{"compound": "Pt2AuAl", "space_group": "P4/mmm", "method": "ML-DFT-r2SCAN", "G [GPa]": 63}
{"compound": "YTaO4", "space_group": "I41/amd", "system": "(112) surface, from the bulk band edges", "method": "ML-DFT-HSE06", "E_vac − E_VBM [eV]": 8.62}